# Properties predicted by machine learning for known or invented materials

ML-r²SCAN predicts that TiBa₂₄Si₇O₄₀ [#119] has an effective mass of holes of 4.8 m0.
ML-r²SCAN+U+rVV10 predicts that Rb₃Ti₂Cl₉ (rubidium titanium chloride) [#194] has an effective mass of holes of 8.6 m0.
ML-r²SCAN predicts that CuInAl₄S₈ (copper indium aluminum sulfide) [#216] has an effective mass of holes of 1.68 m0.
ML-r²SCAN+U gives Sr₆LaFeB₆O₁₈ [#148] an effective mass of holes of 13.5 m0.
ML-r²SCAN+rVV10 predicts that C₂H₁₂BI₃Ta₂ [#11] has an effective mass of holes of 2.91 m0.
ML-r²SCAN+rVV10 predicts that Li4ZnP2 [R-3m] has an effective mass of holes of 0.68 m0.
ML-r²SCAN+rVV10 gives Cs₄FrK₃H₈ (cesium francium potassium hydride) [#166] an effective mass of holes of 0.90 m0.
ML-r²SCAN+rVV10 predicts that Rb₂Ga₂S₃ (rubidium gallium sulfide) [#12] has an effective mass of holes of 1.04 m0.